Estimates for ideal, clean interfaces

According to surrogate r2SCAN+rVV10, a film of L12 Ni₃Si (110) on tetragonal Nb₅Se₄ (100) has a work of interfacial separation of 2.34 J m-2.

According to surrogate r2SCAN+rVV10, a film of cubic ErSb (100) on cubic Nb₃Al₂C (100) has a work of interfacial separation of 2.1 J m-2.

At the surrogate r2SCAN+rVV10 level, Cmcm NiB(010) on Ia-3 Ho2O3(110) (remark: this method failed a lab check: work of separation) shows a work of interfacial separation of 1.18 J m-2.

At the surrogate r2SCAN+rVV10 level, Al (111) deposited on Hf-ended SrHfO₃ (010) (orthorhombic perovskite type) (remark: this method failed a lab check: a work of adhesion's change between two substrates) shows a work of separation (WoS) of 1.2 J m-2.

According to surrogate r2SCAN+rVV10, a film of cubic HoTe (100) on hexagonal C (0001) has a work of interfacial separation of 0.36 J m-2.

According to surrogate r2SCAN+rVV10, a film of delafossite PtCoO₂ (0001) on orthorhombic Zr₂Se (010) has a work of interfacial separation of 5.71 J m-2.

At the surrogate r2SCAN+rVV10 level, P6/mmm AlB2(10-11) on P63/mmc NbSe2(0001) shows a work of interfacial separation of 0.63 J m-2.

At the surrogate r2SCAN+rVV10 level, a film of pyrite CuS₂ (100) on orthorhombic YGe₃ (021) shows a work of interfacial separation of 1.14 J m-2.

At the surrogate r2SCAN+rVV10 level, a film of hexagonal Zr₅Si₃ (0001) on AlB2-type ThNi₂ (0001) shows a work of interfacial separation of 4.27 J m-2.

At the surrogate r2SCAN+rVV10 level, a film of hexagonal Cd (0001) on tetragonal Ti₂N (110) shows a work of interfacial separation of 2.63 J m-2.

According to surrogate r2SCAN+rVV10, Fd-3m LaRh2(110) on P63/mmc Ti2AlN(0001) has a work of interfacial separation of 4.45 J m-2.

According to surrogate r2SCAN+rVV10, a film of L12 ThRh₃ (100) on hexagonal LaSeF (101̄0) (remark: this method failed a lab check: work of separation) has a work of interfacial separation of 0.9 J m-2.

At the surrogate r2SCAN+rVV10 level, a film of rhombohedral Zr₃O (0001) on trigonal Ta₂C (0001) shows a work of interfacial separation of 5.13 J m-2.

According to surrogate r2SCAN+rVV10, a film of CsCl-type VTc (110) on SiC (110) [F4̄3m] (remark: this method failed a lab check: work of separation) has a work of interfacial separation of 5.01 J m-2.

At the surrogate r2SCAN+rVV10 level, Pnma TiSi(001) on Cmcm NbB(001) shows a work of interfacial separation of 3.59 J m-2.

According to surrogate r2SCAN+rVV10, a film of orthorhombic CdP₂ (010) on chalcopyrite CuBS₂ (101) has a work of interfacial separation of 0.85 J m-2.